Calculated results with some random noise added

With approximate HSE06, we obtain for C on the Si sublattice adjacent to P on the Si sublattice in 3C-SiC a binding energy when E_F lies at mid-gap of 0.06 eV. With approximate HSE06, we obtain for the 1NN complex of one F atom in place of a host O atom with the Y-on-Al substitution in alpha-Al2O3 (remark: some electrons of F_O–Y_Al(-2) may be the host's own) a binding energy of the complex formed via F_O(-1) + Y_Al(0) + e⁻ → F_O–Y_Al(-2) of 1.9 eV. With approximate HSE06, we obtain for Au at a Si site next to Te on the Si site in silicon a binding energy (positive if they attract) (Au_Si(-1) + Te_Si(0) → Au_Si–Te_Si(-1)) of 1.9 eV. With approximate HSE06, we obtain for substitutional Si on the N site in the first coordination shell of C occupying one N site in beta-Si3N4 a neutral-state association energy of 3.9 eV. Calculations on Al on Hf's site next to F on O's site in HfZrO4 [Pc] (an ordered alloy) with approximate HSE06 yield a stabilization energy of the pair in Al_Hf(-1) + F_O(+1) → Al_Hf–F_O(0) of 0.23 eV. With approximate HSE06, we obtain for C on O's site next to Nb on Hf's site in monoclinic HfO2 [P21/c] (remark: C_O–Nb_Hf(+7) may not be converged; the host may rearrange around C_O(+6); C_O(+6) may not be converged) a defect-pair binding energy for C_O(+6) + Nb_Hf(+1) → C_O–Nb_Hf(+7) of -1.19 eV. Calculations on Ga at a site normally held by Si as a nearest neighbour of C occupying one O site in α-quartz SiO2 with approximate HSE06 (remark: C_O–Ga_Si can rearrange into a lower defect) yield a binding energy associated with C_O(0) + Ga_Si(-1) → C_O–Ga_Si(-1) of 0.04 eV. With approximate HSE06, we obtain for the Al-on-Ga substitution and Mn on the Ga sublattice side by side in wurtzite GaN a complex binding energy for total charge +1 of -0.06 eV. Calculations on a single Ga atom replacing Al and the Mg_Al substitutional defect on neighbouring sites in wurtzite AlN with approximate HSE06 yield a complex binding energy, Ga_Al(0) + Mg_Al(-1) → Ga_Al–Mg_Al(-1) of 0.12 eV. With approximate HSE06, we obtain for a B_Ga substitution paired with a S atom occupying an As site in cubic GaAs a stabilization energy of the pair in B_Ga(0) + S_As(+1) → B_Ga–S_As(+1) of -0.62 eV. Calculations on the N_O-H_i complex in monoclinic ZrO2 with approximate HSE06 yield a binding energy (positive if they attract) (Fermi level at the conduction band's bottom) of -0.01 eV. Calculations on N at a site normally held by O as a nearest neighbour of substitutional Zn on the In site in bixbyite In2O3 [Ia-3] with approximate HSE06 yield a binding energy with pair and constituents neutral of 1.66 eV. With approximate HSE06, we obtain for the nearest-neighbour pair of a single Ti atom replacing Mg and Ga substituting for Mg in rock-salt MgO a binding energy (positive if they attract) (Ga_Mg(-1) + Ti_Mg(0) → Ga_Mg–Ti_Mg(-1)) of 0.04 eV. Calculations on an empty Ga lattice site directly beside one Li atom in place of a host Zn atom in crystalline InGaZnO4, with Ga and Zn ordered in rows with approximate HSE06 (remark: Li_Zn–v_Ga(0) can rearrange into a lower defect; Li_Zn–v_Ga can rearrange into a lower defect; the host may rearrange around v_Ga(0); v_Ga can rearrange into a lower defect) yield a binding energy of the 0 complex of 1.78 eV.